{"formula": "GaSb/Zn0.75Mg0.25S0.3125Te0.6875 on InP(001)", "xc": "ML-HSE06 + SOC", "remark": "this method failed a lab check", "valence band discontinuity ΔEv (positive if higher in GaSb) [eV]": 1.2}